A fitted model's guesses for real and hypothetical materials

Q: What does ML-HSE06 give for the point defect Al(Sn) in chalcopyrite SnMgSb2 (remark: further charges may be stable)?
A: The (0/−) level relative to the valence band maximum is 0.01 eV.

Q: What does ML-HSE06 give for the point defect P(i) in Ga16Sb8As3P5 in P222_1, no. 17 (remark: further charges may be stable)?
A: The (0/−) level relative to the valence band maximum is 0.44 eV.

Q: What does ML-r²SCAN+rVV10 with HSE06 band edges give for Mg on Y's site in Y2O3 in P21/c (remark: further charges may be stable)?
A: The (0/−) level relative to the valence band maximum is 1.00 eV.

Task: estimate the ML-r²SCAN+rVV10 with HSE06 band edges result for the point defect Br(i) in HfMnBr6 in P-31c, no. 163 (remark: further charges may be stable).
Answer: (0/−) level relative to the valence band maximum 1.67 eV

Q: What does ML-HSE06 give for the point defect Si(P) in In2CaP2 in P6_3/mmc, no. 194 (remark: further charges may be stable)?
A: The (0/−) level relative to the valence band maximum is 0.01 eV.

Task: estimate the ML-r²SCAN+rVV10 with HSE06 band edges result for the point defect Mn(Ge) in Cd2GeS4 in I-42m, no. 121 (remark: further charges may be stable).
Answer: (0/−) level relative to the valence band maximum 1.49 eV

Q: What does ML-r²SCAN with HSE06 band edges give for the point defect Li(Nb) in NbLiSe2 in I4/m, no. 87 (remark: further charges may be stable)?
A: The (0/−) level relative to the valence band maximum is 0.27 eV.

Task: estimate the ML-HSE06 result for the point defect Al(Pa) in VPaAsPO8 in P-3m1, no. 164 (remark: further charges may be stable).
Answer: (0/−) level relative to the valence band maximum 0.66 eV

Q: What does ML-r²SCAN with HSE06 band edges give for the point defect F(O) in CuSr2O2I in R3c, no. 161 (remark: further charges may be stable)?
A: The (0/−) level relative to the valence band maximum is 3.01 eV.

Q: What does ML-r²SCAN with HSE06 band edges give for the point defect V(In) in InZn2AgS4 in I-42m, no. 121 (remark: further charges may be stable)?
A: The (0/−) level relative to the valence band maximum is 1.03 eV.

Q: What does ML-r²SCAN with HSE06 band edges give for the point defect S(Th) in ThRb2S3 in C2/m, no. 12 (remark: further charges may be stable)?
A: The (0/−) level relative to the valence band maximum is 1.98 eV.

Q: What does ML-PBE0 give for Al on Sn's site in SnO2 in P42/mnm (remark: further charges may be stable)?
A: The (0/−) level relative to the valence band maximum is 1.26 eV.

Task: estimate the ML-DD-RSH-CAM result for the point defect O(I) in Cu3P4S3I3 in Pnma, no. 62 (remark: further charges may be stable).
Answer: (0/−) level relative to the valence band maximum 1.72 eV

Q: What does ML-r²SCAN with HSE06 band edges give for the point defect V(Ge) in Ge3Ir2S3 in R-3, no. 148 (remark: further charges may be stable)?
A: The (0/−) level relative to the valence band maximum is 0.19 eV.

Task: estimate the ML-r²SCAN with HSE06 band edges result for the point defect Mg(Al) in copper aluminum disulfide in I-42d, no. 122 (remark: further charges may be stable).
Answer: (0/−) level relative to the valence band maximum 0.30 eV

Q: What does ML-r²SCAN+rVV10 with HSE06 band edges give for the point defect V(Ag) in MgAg2GeSe4 in I-42m, no. 121 (remark: further charges may be stable)?
A: The (0/−) level relative to the valence band maximum is 0.08 eV.

Task: estimate the ML-r²SCAN+rVV10 with HSE06 band edges result for V on Sn's site in SnSe2 in P-3m1 (remark: further charges may be stable).
Answer: (0/−) level relative to the valence band maximum 1.01 eV

Q: What does ML-r²SCAN+rVV10 with HSE06 band edges give for the point defect F(O) in SiSeO in C2/m, no. 12 (remark: further charges may be stable)?
A: The (0/−) level relative to the valence band maximum is 2.69 eV.

Task: estimate the ML-r²SCAN with HSE06 band edges result for the point defect Ni(Mg) in chalcopyrite magnesium germanium phosphide (remark: further charges may be stable).
Answer: (0/−) level relative to the valence band maximum 1.25 eV

Q: What does ML-HSE06 give for the point defect Zr(Sc) in Ga2ScAs3 in Cc, no. 9 (remark: further charges may be stable)?
A: The (0/−) level relative to the valence band maximum is 1.65 eV.

Q: What does ML-r²SCAN with HSE06 band edges give for the point defect Nb(Hf) in Hf2MgO5 in Cmcm, no. 63 (remark: further charges may be stable)?
A: The (0/−) level relative to the valence band maximum is 5.18 eV.

Task: estimate the ML-r²SCAN with HSE06 band edges result for the point defect Y(i) in YSbO4 in P2/c, no. 13 (remark: further charges may be stable).
Answer: (0/−) level relative to the valence band maximum 4.12 eV

Task: estimate the ML-HSE06 result for the point defect Al(Sn) in SnCdAg2SeS3 in Cm, no. 8 (remark: further charges may be stable).
Answer: (0/−) level relative to the valence band maximum 0.06 eV

Task: estimate the ML-r²SCAN+rVV10 with HSE06 band edges result for Eu on Sb's site in InSbS3 in Pnma (remark: further charges may be stable).
Answer: (0/−) level relative to the valence band maximum 1.05 eV